Surrogate-model predictions

At the ML-predicted DFT (r2SCAN) level, vanadium hopping between interstitial positions in zinc-blende InP (2+ charge state) shows a migration barrier of 1.36 eV.
At the ML-HSE06 level, migration of interstitial gold in SiC (F-43m) (3C, charge -1) shows a long-range migration barrier of 1.95 eV.